This document contains no calculations or measurements, only machine-learned estimates of what each named method would give. Some random noise has been added.

In the case of a single Mg atom replacing Si at the plane of contact between VRh and Si(100) (remark: an idealized interface), the segregation energy from surrogate r2SCAN is about -3.13 eV.
Result for one Bi atom in place of a host Si atom at the buried interface of ZrCr2-covered Si(100) (remark: an idealized interface), surrogate r2SCAN level, segregation energy (negative when the best interface site is more stable than a site inside the semiconductor): about -1.7 eV.
Next is the B_i defect at an interface site in the amorphous PrYO3/Ge(100) stack (remark: an idealized interface; a learned potential made the glass), where surrogate r2SCAN puts the interfacial dopant segregation energy at about -3.3 eV.
For reference, the surrogate r2SCAN bulk-to-interface transfer energy (dopant energy at the best interface site minus that in the semiconductor) for a substitutional Al atom placed at the Ni (fcc)-on-Si(100) interface (remark: an idealized interface) is -1.4 eV.
If surrogate r2SCAN is used for the B-on-Si substitution where Re meets Si(111) (remark: an idealized interface), the resulting segregation energy (minimum dopant energy over interface sites minus its energy within the semiconductor) is -0.7 eV.
With surrogate r2SCAN, the interface segregation energy (lowest-energy interface site minus semiconductor bulk site) for Zr at an interstitial site sitting between the Tl film and the Ge(100) surface (remark: an idealized interface) is -1.7 eV.
We report the surrogate r2SCAN segregation energy for TiNi2Ga on SiGe(100) with interstitial Ru at the interface (remark: an idealized interface) as -2.3 eV.
Checked the surrogate r2SCAN segregation energy (best interface site versus semiconductor bulk, negative values favour pile-up) for the amorphous Ho0.7Si0.3O1.41N0.16/Ge(100) interface with interstitial Nb (remark: an idealized interface; a learned potential made the glass) and got -7.67 eV.
Applied to Pt5Ga3 on Ge(100) with S on a host lattice site at the interface (remark: an idealized interface), surrogate r2SCAN gives the interfacial dopant segregation energy as about -2.1 eV.
This section concerns a substitutional In atom placed at the YGa6-on-Si(100) interface (remark: an idealized interface), whose segregation energy (energy change on moving the dopant from inside the semiconductor to its most stable interface site) in surrogate r2SCAN is -1.58 eV.
The surrogate r2SCAN bulk-to-interface transfer energy (dopant energy at the best interface site minus that in the semiconductor) for an interstitial Au atom at the buried interface of Y5Sn3 (relaxed from COD 1527516)-covered Si(100) (remark: an idealized interface) is about -2.04 eV.
At the surrogate r2SCAN level, the minimum segregation energy (interface minus semiconductor interior, at the most favourable site) for the Os/Ge(110) heterointerface hosting Se on a host lattice site (remark: an idealized interface) is about -1.8 eV.
Checked the surrogate r2SCAN minimum segregation energy (interface minus semiconductor interior, at the most favourable site) for the Sb-on-Si substitution sitting between the TiAl2 film and the Si(111) surface (remark: an idealized interface) and got -0.60 eV.
Within surrogate r2SCAN, the segregation energy per atom (most stable interface position minus a position inside the semiconductor) for interstitial Li where TaC meets Ge(110) (remark: an idealized interface) comes to -0.52 eV.
In surrogate r2SCAN, the segregation energy associated with the N interstitial at the plane of contact between Ni2Ge and Si(110) (remark: an idealized interface) is -1.5 eV.
For one Bi atom in place of a host Si atom at the junction of Gd5Si3 and Si(111) (remark: an idealized interface), surrogate r2SCAN gives the interfacial segregation energy (energy at the preferred interface site, taking the semiconductor interior as zero) as -1.9 eV.
System: interstitial S sitting between the Re film and the Si(111) surface (remark: an idealized interface); functional: surrogate r2SCAN; bulk-to-interface segregation energy: -2.1 eV.
In this work, the interfacial dopant segregation energy for Na at an interstitial site placed at the YIr-on-Si(100) interface (remark: an idealized interface) at the surrogate r2SCAN level is -1.2 eV.
